Estimates for ideal, clean interfaces

At the ML-estimated r2SCAN+rVV10 level, Fd-3m LuIr2(100) on Pnma Ni2Ge(100) shows a work of separation of 3.8 J/m².

At the ML-estimated r2SCAN+rVV10 level, ThN(110) on top of LaBi(100) shows a work of separation of 1.1 J/m².

According to ML-estimated r2SCAN+rVV10, Re(10-10) on top of RbDyO2(0001) (remark: this method failed a lab check: work of separation) has a work of separation of 0.5 J/m².

At the ML-estimated r2SCAN+rVV10 level, P63/mmc Zn(0001) on Pm-3m PrHg(111) shows a work of separation of 1.8 J/m².

According to ML-estimated r2SCAN+rVV10, the Be(0001)/Sn-terminated CaSnO3(010) (orthorhombic perovskite type) interface (remark: this method failed a lab check: a work of adhesion's change between two substrates) has a work of separation of 2.3 J/m².

At the ML-estimated r2SCAN+rVV10 level, ZrC(100) on top of SrCaSi(100) (remark: this method failed a lab check: work of separation) shows a work of separation of 1 J/m².

According to ML-estimated r2SCAN+rVV10, Fm-3m Ar(110) on P42/mmc PtS(101) has a work of separation of 0.1 J/m².

According to ML-estimated r2SCAN+rVV10, the Ni(111)/SrF2(111) (fluorite type) interface (remark: this method failed a lab check: a work of adhesion's change between two substrates) has a work of separation of 0.5 J/m².